Surrogate-model predictions

compound; space group; system; method; result
monoclinic HfO2; P21/c; interstitial Cu next to interstitial F; ML-estimated HSE; binding energy (positive if they attract) (Cu_i(+2) + F_i(0) → Cu_i–F_i(+2)) 0.57 eV
4H-SiC; P63mc; Au on C's site next to Li on C's site; estimated HSE; binding energy (positive if they attract) (Au_C(+1) + Li_C(+1) → Au_C–Li_C(+2)) 1.64 eV
ordered Hf0.5Zr0.5O2; Pc; F–Ca defect pair (F_i–Ca_Zr), chemically ordered alloy; surrogate HSE; binding energy (positive if they attract) (Ca_Zr(-2) + F_i(-1) → Ca_Zr–F_i(-3)) 0.25 eV